Estimated by a model fitted to DFT

Within estimated r2SCAN+rVV10, Fm-3m Co2MnSi(211) on Cmcm ZrSi(010) is found to have a work of separation W$_{sep}$ of 3.4 J m⁻².
CoAl(110)/ZnF$_2$(100) was studied in estimated r2SCAN+rVV10 (remark: this method has passed no lab check, and failed one on pairs that react), where its work of separation W$_{sep}$ equals 0.9 J m⁻².
Cmcm TiSi$_2$(021)/P6$_3$/mcm Hf$_5$Si$_3$(10-10) was studied in estimated r2SCAN+rVV10, where its work of separation W$_{sep}$ equals 3.6 J m⁻².
Within estimated r2SCAN+rVV10, Pm-3m TbZn(100)/C2/m TaTe$_2$(20-1) is found to have a work of separation W$_{sep}$ of 2 J m⁻².
Within estimated r2SCAN+rVV10, Fd-3m SrPd2(100) on I4/mmm SrO2(001) (remark: this method failed a lab check: work of separation) is found to have a work of separation W$_{sep}$ of 1.4 J m⁻².
Within estimated r2SCAN+rVV10, Pb(001)/NbO(110) (remark: this method has passed no lab check, and failed one on pairs that react) is found to have a work of separation W$_{sep}$ of 1.8 J m⁻².
Within estimated r2SCAN+rVV10, Pm-3m NbIr$_3$(100)/Pm-3m VIr$_3$(111) is found to have a work of separation W$_{sep}$ of 5.7 J m⁻².
Within estimated r2SCAN+rVV10, P2$_1$3 PdGa(110)/I4/mmm Na$_2$HgO$_2$(110) (remark: this method failed a lab check: work of separation) is found to have a work of separation W$_{sep}$ of 1.1 J m⁻².
Pnma Ni$_2$Ge(100)/Fd-3m Ca$_2$Ta$_2$O$_7$(100) was studied in estimated r2SCAN+rVV10 (remark: this method failed a lab check: work of separation), where its work of separation W$_{sep}$ equals 1.1 J m⁻².
Fm-3m Na$_2$S(111)/P4/nmm LaCuOS(102) was studied in estimated r2SCAN+rVV10, where its work of separation W$_{sep}$ equals 0.5 J m⁻².
P6$_3$/mcm Sc$_5$Ge$_3$(0001)/Fd-3m LaNi$_2$(111) was studied in estimated r2SCAN+rVV10, where its work of separation W$_{sep}$ equals 2.5 J m⁻².
Within estimated r2SCAN+rVV10, I-4 Zr$_3$Te(110)/Pm-3m BaMoO$_3$(110) is found to have a work of separation W$_{sep}$ of 3.1 J m⁻².
P-3m1 MgI$_2$(01-11)/F-43m GaAs(100) was studied in estimated r2SCAN+rVV10, where its work of separation W$_{sep}$ equals 0.4 J m⁻².
P-3m1 Ta$_2$C(01-11)/Pm-3m KTaO$_3$(110) was studied in estimated r2SCAN+rVV10 (remark: this method failed a lab check: work of separation), where its work of separation W$_{sep}$ equals 2 J m⁻².
P6$_3$/mmc AuSn(10-10)/Pm-3m PbTiO$_3$(100) was studied in estimated r2SCAN+rVV10 (remark: this method failed a lab check: work of separation), where its work of separation W$_{sep}$ equals 0.7 J m⁻².
P6$_3$/mmc Zn(0001)/P6$_3$/mmc Co(10-11) was studied in estimated r2SCAN+rVV10, where its work of separation W$_{sep}$ equals 3.5 J m⁻².
P6/mmm AlB$_2$(10-12)/I4$_1$/amd GdVO$_4$(110) was studied in estimated r2SCAN+rVV10 (remark: this method failed a lab check: work of separation), where its work of separation W$_{sep}$ equals 1.3 J m⁻².
Within estimated r2SCAN+rVV10, Pm-3m HfIr$_3$(100)/I4$_1$/amd TiO$_2$(112) (remark: this method failed a lab check: work of separation) is found to have a work of separation W$_{sep}$ of 2.4 J m⁻².
P63/mmc Pm(0001) on P63/mmc Ti2AlC(0001) was studied in estimated r2SCAN+rVV10, where its work of separation W$_{sep}$ equals 2.8 J m⁻².
Within estimated r2SCAN+rVV10, P6$_3$/mmc Re(10-10)/R-3m NaInSe$_2$(10-14) (remark: this method failed a lab check: work of separation) is found to have a work of separation W$_{sep}$ of 1.9 J m⁻².
Within estimated r2SCAN+rVV10, P6$_3$/mmc Ti$_2$AlC(0001)/Pm-3m LuMg(100) is found to have a work of separation W$_{sep}$ of 2.8 J m⁻².
Within estimated r2SCAN+rVV10, Cmcm TaB(010)/Fd-3m Ge(110) (remark: this method failed a lab check: work of separation) is found to have a work of separation W$_{sep}$ of 4.1 J m⁻².
Within estimated r2SCAN+rVV10, Fm-3m CdF$_2$(111)/Cmcm BaCu$_4$S$_3$(010) is found to have a work of separation W$_{sep}$ of 0.7 J m⁻².
Pm-3m CoGa(110) on Pm-3m ZrRh3(110) was studied in estimated r2SCAN+rVV10, where its work of separation W$_{sep}$ equals 4.2 J m⁻².